Surrogate-model predictions

According to ML-predicted r2SCAN+rVV10, P21/m Ta2Se3(10-1) on P63/mmc Ti(10-11) has an ideal work of separation (W_sep) of 2.5 J/m^2.
According to ML-predicted r2SCAN+rVV10, hexagonal Tc(0001) covered by tetragonal CoPt(001) has an ideal work of separation (W_sep) of 4.9 J/m^2.
According to ML-predicted r2SCAN+rVV10, Hf(0001)/β-gallia-type Al2O3(100) (remark: this method failed a lab check: a work of adhesion's change between two substrates) has a separation work of 1.3 J/m^2.
According to ML-predicted r2SCAN+rVV10, cubic PrB6(111) covered by bcc Mo(111) has an ideal work of separation (W_sep) of 3.1 J/m^2.
According to ML-predicted r2SCAN+rVV10, Cmcm YGe3(010) on F-43m InAs(100) (remark: this method failed a lab check: work of separation) has an ideal work of separation (W_sep) of 1.9 J/m^2.
At the ML-predicted r2SCAN+rVV10 level, Pm-3m SrMg(100) on P42/mnm Ti2N(110) shows an ideal work of separation (W_sep) of 2.2 J/m^2.
At the ML-predicted r2SCAN+rVV10 level, rhombohedral Sb2Te2Se(0001) covered by hexagonal Mg(0001) (remark: this method failed a lab check: work of separation) shows an ideal work of separation (W_sep) of 0.5 J/m^2.
At the ML-predicted r2SCAN+rVV10 level, monoclinic SrAl4O7(100) covered by β-Ta2N(11-2-1) (remark: this method failed a lab check: work of separation) shows an ideal work of separation (W_sep) of 1.2 J/m^2.
At the ML-predicted r2SCAN+rVV10 level, Rh(001)/CaO(110) (remark: this method failed a lab check: a work of adhesion's change between two substrates) shows a separation work of 1.8 J/m^2.
According to ML-predicted r2SCAN+rVV10, rhombohedral RbSmS2(10-11) covered by cubic LaMg(100) (remark: this method failed a lab check: work of separation) has an ideal work of separation (W_sep) of 1.1 J/m^2.
At the ML-predicted r2SCAN+rVV10 level, Fm-3m Co2FeSi(110) on Pnma Sb2S3(101) (remark: this method failed a lab check: work of separation) shows an ideal work of separation (W_sep) of 1.7 J/m^2.
According to ML-predicted r2SCAN+rVV10, rhombohedral RbTbS2(10-14) covered by hexagonal Hf5Si3(10-11) (remark: this method failed a lab check: work of separation) has an ideal work of separation (W_sep) of 1.5 J/m^2.
According to ML-predicted r2SCAN+rVV10, orthorhombic AgCuS(001) covered by MAX-phase V2GaC(0001) (remark: this method failed a lab check: work of separation) has an ideal work of separation (W_sep) of 3.4 J/m^2.
At the ML-predicted r2SCAN+rVV10 level, orthorhombic ZrSi(010) covered by hexagonal NbN(10-11) shows an ideal work of separation (W_sep) of 3.4 J/m^2.
According to ML-predicted r2SCAN+rVV10, rhombohedral NiTiO3(0001) covered by GaSe(0001) (P63/mmc) has an ideal work of separation (W_sep) of 0.5 J/m^2.
At the ML-predicted r2SCAN+rVV10 level, cubic CaO(100) covered by hexagonal Ru7B3(10-10) (remark: this method failed a lab check: work of separation) shows an ideal work of separation (W_sep) of 1.4 J/m^2.
At the ML-predicted r2SCAN+rVV10 level, tetragonal InGaSb2(100) [zincblende (110)] covered by orthorhombic Ge2ON2(100) shows an ideal work of separation (W_sep) of 1.9 J/m^2.
At the ML-predicted r2SCAN+rVV10 level, cubic YSe(100) covered by orthorhombic ZrSi(111) shows an ideal work of separation (W_sep) of 1.4 J/m^2.
At the ML-predicted r2SCAN+rVV10 level, R-3c Ni3C(10-14) on P63/mmc Ti(10-11) shows an ideal work of separation (W_sep) of 5.6 J/m^2.
At the ML-predicted r2SCAN+rVV10 level, I4/mmm MoSi2(001) on P6222 NbSi2(10-10) shows an ideal work of separation (W_sep) of 3.2 J/m^2.
At the ML-predicted r2SCAN+rVV10 level, orthorhombic VB(111) covered by tetragonal NbAs(101) shows an ideal work of separation (W_sep) of 3.5 J/m^2.
At the ML-predicted r2SCAN+rVV10 level, monoclinic Sc2Si2O7(010) covered by cubic BAs(110) shows an ideal work of separation (W_sep) of 0.5 J/m^2.
According to ML-predicted r2SCAN+rVV10, antiperovskite Ti3AlC(100) covered by hexagonal Zr5Si3(10-10) has an ideal work of separation (W_sep) of 3.6 J/m^2.
At the ML-predicted r2SCAN+rVV10 level, Fd-3m HfW2(110) on Pm-3m NdHg(110) shows an ideal work of separation (W_sep) of 3.2 J/m^2.